1. Cmcm CaAg(001) on P-4m2 AlGaAs2(112) [zincblende (110)]: ML-r2SCAN+rVV10 with HSE06 band edges (remark: this method failed a lab check) hole barrier 0.9 eV
2. tetragonal Hf$_{2}$Ge(101) on top of orthorhombic Sr$_{3}$P$_{4}$(010): ML-r2SCAN+rVV10 with HSE06 band edges (remark: this method failed a lab check) hole barrier 1.1 eV
3. orthorhombic Pd$_{2}$B(101) on top of rutile CoF$_{2}$(100): ML-r2SCAN+rVV10 with HSE06 band edges (remark: this method failed a lab check) hole barrier 2.3 eV
4. cubic Ca(100) on top of triclinic Ca$_{2}$V$_{2}$O$_{7}$(001): ML-r2SCAN+rVV10 with HSE06 band edges (remark: this method failed a lab check) hole barrier 4.0 eV